Estimates for ideal, clean interfaces

Al(001) on top of ScB₂(101̄1) was studied in surrogate r2SCAN+rVV10 (remark: this method has passed no lab check, and failed one on pairs that react), where its work of separation (WoS) equals 2.52 J m⁻².

GeSe(100) (Pnma) deposited on HgF₂(111) (Fm3̄m) was studied in surrogate r2SCAN+rVV10, where its work of interfacial separation equals 0.6 J m⁻².

Within surrogate r2SCAN+rVV10, ZrW₂(100) (Fd3̄m) deposited on Pt(111) (Fm3̄m) is found to have a work of interfacial separation of 6.33 J m⁻².

MoC(101̄0) (P6̄m2) deposited on AgInSe₂(110) (I4̄2d) was studied in surrogate r2SCAN+rVV10 (remark: this method failed a lab check: work of separation), where its work of interfacial separation equals 1.25 J m⁻².